Approximate values from a learned model for materials that may not exist:

We ran ML-DFT (r2SCAN) on MgCa6S8 (space group Amm2) and found that its transverse sound speed is 3.68 km/s.
When Ba2SiS4 (space group P21/m) is calculated with ML-r2SCAN with spin–orbit coupling, the valence spin splitting coefficient α is 0.0000 eV Å.
When Mn4Mg7Sn6 (space group C2/m) is calculated with ML-DFT (r2SCAN), the Poisson ratio is 0.254.
When GeWAu (space group Cmcm) is calculated with ML-DFT (r2SCAN), the reflectance (450 nm) is 51.8 %.
We ran ML-r2SCAN with spin–orbit coupling on C2H10BGa (space group P212121) and found that its valence spin splitting coefficient α is 0.0812 eV Å.
When YGaO3 (space group R3c) (at 300 K) is calculated with ML-DFT (r2SCAN), the lattice thermal conductivity is 6.2 W/(m K).
We ran ML-r2SCAN+rVV10 on La5Y5Sb9Cl9 (space group Cmme) and found that its formation energy with spin-orbit coupling is -1.95 eV/atom.
When Hf4FePd (space group P4/mcc) is calculated with ML-DFT (r2SCAN), the mean field temperature is 423 K.
We ran ML-r2SCAN+rVV10 on Ba2OS (space group Pmmn) and found that its zero point energy is 29.0 meV/atom.
When Hf5Rh2In4 (space group C2/m) is calculated with ML-DFT (r2SCAN), the wavelength (dip in reflectance) is 440 nm.
When NiS2O6 (space group P4_2/mnm) is calculated with ML-DFT (r2SCAN), the mean field temperature is 68 K.
We ran ML-DFT (r2SCAN) on SmLa5 (space group P6/mmm) and found that its interband ε2 (0.75 eV) is 61.
We ran ML-DFT (r2SCAN) on Sc4ZrPd5 (space group P4/mmm) and found that its lowest plasmon is 10.9 eV.
We ran ML-DFT (r2SCAN) on LiSrCdInSe4 (space group P-1) and found that its mean phonon frequency is 142 cm-1.
When Sb on Sn's site in MgZnSn2As4 (space group I-4) (in the growth that favours it most) is calculated with ML-r2SCAN+rVV10 with HSE06 band edges (remark: further charges may be stable), the formation energy with Fermi level at valence band top (charge +1) is 0.11 eV.
When LaMg3As3 (space group P6_3/mmc) (at 300 K) is calculated with ML-r2SCAN+rVV10, the frequency below which heat is carried (50%) is 55.5 cm-1.
When tetragonal Si3Ge(112) [diamond structure (110)] with a tetragonal SnO(001) overlayer is calculated with ML-r2SCAN+rVV10, the shortest distance across is 2.58 Å.
We ran ML-hybrid DFT (HSE06) on RbCa12Si4O18(SeO4)2I (space group R-3m) and found that its reflectance below the gap is 0.068.
When Sc11Sb3O24 (space group P1) is calculated with ML-r2SCAN with spin–orbit coupling, the valence spin splitting is 0.07 meV.
We ran ML-DFT (r2SCAN) on RuNb4Se8 (space group P63/mmc) and found that its width of hyperbolic range is 0.000 eV.
When Ba12Ca3Pt6Au8 (space group P3) is calculated with ML-DFT (r2SCAN), the bulk over shear modulus is 2.51.
When Ba3Ge2 (space group P4/mbm) is calculated with ML-DFT (r2SCAN), the elastic constant (C33) is 45 GPa.
We ran ML-r2SCAN with spin–orbit coupling on Ra3Sr3Sb2N2 (space group P63/mmc) and found that its valence spin splitting is 0.00 meV.
When Pb2SnS3 (space group Imm2) is calculated with ML-r2SCAN+rVV10 shifted to the HSE06 gap, the refractive index at long wavelengths is 4.13.
When ZrNbW (space group Imma) is calculated with ML-DFT (r2SCAN), the daylight through a 10 nm film is 12.0 %.
We ran ML-DFT (r2SCAN) on ReNiB2 (space group Pmc2_1) and found that its highest plasma frequency is 4.31 eV.
We ran ML-r2SCAN with spin–orbit coupling on Hg6SeS5 (space group C2/m) and found that its valence spin splitting is 0.00 meV.
We ran ML-DFT (r2SCAN) on PrY3Mg4Ag4F24 (space group P-31c) and found that its bulk over shear modulus is 2.90.
When Mg4Ta3Ag3Ge2Ru4 (space group Cm) is calculated with ML-DFT (r2SCAN), the interband ε2 (0.75 eV) is 27.8.
When RbHgBr3 (space group P3_121) is calculated with ML-r2SCAN+rVV10 and r2SCAN, the highest polar longitudinal frequency is 203 cm-1.
When LiPSeTe2 (space group C2/m) is calculated with ML-r2SCAN shifted to the HSE06 gap, the onset of direct absorption at 10 per μm is 1.67 eV.
We ran ML-r2SCAN+rVV10 on Ca2Si (space group R-3m) and found that its mean phonon frequency is 175 cm-1.